Values estimated by a neural network.

[ML-hybrid DFT (HSE06)] BaSrMn2S6 [P63/mmc]: predicted least direct gap = 0.97 eV
[ML-r2SCAN+rVV10] Ge₂AlSbSe₆ [#15]: predicted least direct gap = 1.17 eV
[ML-hybrid DFT (HSE06)] Ca₃HfSe₂F₆ [#164]: predicted least direct gap = 4.26 eV
[ML-r2SCAN+rVV10] Sr₂CaF₆ [#139]: predicted least direct gap = 7.74 eV
[ML-hybrid DFT (HSE06)] Sr2ICl3 [P-3m1]: predicted least direct gap = 5.57 eV
[ML-hybrid DFT (HSE06)] Na₂SrNpCl₈ [#10]: predicted least direct gap = 3.11 eV
[ML-DFT (r2SCAN)] MgFe2GeN4 [Pmn21]: predicted least direct gap = 1.39 eV
[ML-DFT (r2SCAN)] Si₃Se₇ [#9]: predicted least direct gap = 2.14 eV
[ML-HSE06+D3] BiPb₄PI₄ [#160]: predicted least direct gap = 0.83 eV
[ML-hybrid DFT (HSE06)] CaMnBeSb2 [P21/c]: predicted least direct gap = 0.95 eV
[ML-HSE06+D3] BaSnTe₃ [#12]: predicted least direct gap = 1.11 eV
[ML-hybrid DFT (HSE06)] Si2BAs [Pmm2]: predicted least direct gap = 0.58 eV
[ML-r2SCAN+U] CuMoO4 [P2/c]: predicted least direct gap = 1.62 eV
[ML-hybrid DFT (HSE06)] LiEu(TeO4)2 [P-4n2]: predicted least direct gap = 3.00 eV
[ML-DFT (r2SCAN)] Cu₃NbO₄ [#2]: predicted least direct gap = 0.98 eV
[ML-r2SCAN+rVV10] C2Na9AgN2Se2 [P21/c]: predicted least direct gap = 1.15 eV
[ML-hybrid DFT (HSE06)] Ag₂Se [#224]: predicted least direct gap = 1.76 eV
[ML-hybrid DFT (HSE06)] NaCsB₂Cl₈ [#148]: predicted least direct gap = 7.40 eV
[ML-hybrid DFT (HSE06)] KLiZrSe₃ [#63]: predicted least direct gap = 1.62 eV
[ML-r2SCAN+U] Cu₂CoAlO₄ [#164]: predicted least direct gap = 2.04 eV
[ML-DFT (r2SCAN)] ZnGeF₆ [#148]: predicted least direct gap = 5.77 eV
[ML-DFT (r2SCAN)] TaScO₄ [#7]: predicted least direct gap = 4.20 eV
[ML-hybrid DFT (HSE06)] HgI₂ [#142]: predicted least direct gap = 2.61 eV
[ML-r2SCAN+rVV10] Ho₂BeCdBi₂Se₈ [#8] (remark: 4f levels left out): predicted least direct gap = 1.47 eV